Surrogate-model predictions

## Pd(111) on B-ended AlB2(0001) (aluminium diboride structure)
surrogate r2SCAN+rVV10 results
remark: this method has passed no lab check, and failed one on pairs that react
work of separation: 3.5 J m-2

## hexagonal TiB$_{2}$(10$\bar{1}$1)/hexagonal NbB$_{2}$(10$\bar{1}$1)
surrogate r2SCAN+rVV10 results
work of separation: 5.7 J m-2

## CrB-type TaB(001)/orthorhombic AlTaO$_{4}$(010)
surrogate r2SCAN+rVV10 results
remark: this method failed a lab check: work of separation
work of separation: 2.4 J m-2

## Fm-3m Rh(111) on F-43m BAs(111)B
surrogate r2SCAN+rVV10 results
remark: this method failed a lab check: work of separation
work of separation: 3.3 J m-2

## hexagonal Ru(10$\bar{1}$0)/hexagonal PrBr$_{3}$(10$\bar{1}$1)
surrogate r2SCAN+rVV10 results
remark: this method failed a lab check: work of separation
work of separation: 0.9 J m-2

## cubic LaMg(110)/hexagonal WC(10$\bar{1}$0)
surrogate r2SCAN+rVV10 results
work of separation: 3.6 J m-2

## cubic BAs(110)/cubic MgSe$_{2}$(110)
surrogate r2SCAN+rVV10 results
work of separation: 0.8 J m-2

## P63/mmc Be(0001) on R-3m CuInO2(01-12)
surrogate r2SCAN+rVV10 results
remark: this method failed a lab check: work of separation
work of separation: 1.7 J m-2

## cubic GaAs(110)/tetragonal Cu$_{2}$ZnGeSe$_{4}$(103)
surrogate r2SCAN+rVV10 results
work of separation: 0.7 J m-2

## Cmcm V2B3(010) on P63/mmc Nb2GaC(0001)
surrogate r2SCAN+rVV10 results
work of separation: 4.8 J m-2

## tetragonal Fe$_{2}$B(001)/C15 LuIr$_{2}$(100)
surrogate r2SCAN+rVV10 results
work of separation: 4.6 J m-2

## P4/nmm TaMoN(001) on P21/m MoTe2(001)
surrogate r2SCAN+rVV10 results
work of separation: 1.1 J m-2